Values estimated by a neural network for possibly hypothetical materials (not first-principles results).

ML-DFT (r2SCAN) gives Ca12Mg11Ag2F52 (space group P-62m, No. 189) a largest shear thickness coupling k2 of 1.9 %. ML-DFT (r2SCAN) predicts that Cu2MnSiTeS3 (space group P1, No. 1) has a largest shear thickness coupling k2 of 0.9 %. ML-r2SCAN and HSE06 gives MgZn3S4 (space group P31) a largest shear thickness coupling k2 of 1.5 %. ML-DFT (r2SCAN) gives Li4Pb3O8 (space group P-42c, No. 112) a largest shear thickness coupling k2 of 0.9 %. ML-r2SCAN+rVV10 and r2SCAN predicts that Cu2ScGaTe4 (space group I-4, No. 82) has a largest shear thickness coupling k2 of 0.0 %. ML-DFT (r2SCAN) gives LaSc3(AlO3)4 (space group R3, No. 146) a largest shear thickness coupling k2 of 2.7 %. ML-DFT (r2SCAN) gives ZnCu2Ge3Se7S (space group P1, No. 1) a largest shear thickness coupling k2 of 0.2 %. ML-r2SCAN+rVV10 and r2SCAN gives Cd4Te3S (space group Pmn2_1, No. 31) a largest shear thickness coupling k2 of 1.5 %.